Rough figures, taken from calculations and perturbed at random

According to approximate HSE06, one La atom in place of a host Ca atom as a nearest neighbour of a vacancy left by a missing F atom in fluorite CaF2 has a binding energy (positive if they attract) (La_Ca(+1) + v_F(0) → La_Ca–v_F(+1)) of 0.09 eV.
At the approximate HSE06 level, a complex of a single F interstitial and the As-on-Si substitution at nearest-neighbour separation in 4H-SiC (P63mc) shows a binding energy (Fermi level at the valence band's top) of -0.31 eV.
At the approximate HSE06 level, an aluminum atom occupying a zinc site paired with aluminum on the zinc site in sphalerite ZnTe shows a binding energy (positive if they attract) (Al_Zn(+1) + Al_Zn(+1) + 2 e⁻ → Al_Zn–Al_Zn(0)) of 0.3 eV.
At the approximate HSE06 level, calcium in place of one yttrium atom next to substitutional hafnium on the yttrium sublattice in bixbyite Y2O3 shows a complex binding energy for total charge 0 of 0.13 eV.
At the approximate HSE06 level, the Cu interstitial adjacent to Sn on the Si sublattice in low quartz (SiO2) shows a complex binding energy, Sn_Si(0) + Cu_i(+2) → Sn_Si–Cu_i(+2) of 0.64 eV.
At the approximate HSE06 level, substitutional Li on the Al site directly beside Hf at a site normally held by Al in wurtzite AlN shows a E_B (neutral) of 4.83 eV.
According to approximate HSE06, a Nb_Zr substitution paired with Y in place of one Zr atom in monoclinic ZrO2 (P21/c) has a charge-conserving binding energy for Nb_Zr(0) + Y_Zr(-1) → Nb_Zr–Y_Zr(-1) of -0.17 eV.
According to approximate HSE06, the F_N substitutional defect in the first coordination shell of Mn occupying one Ga site in wurtzite GaN has a binding energy (Fermi level at the valence band's top) of -0.74 eV.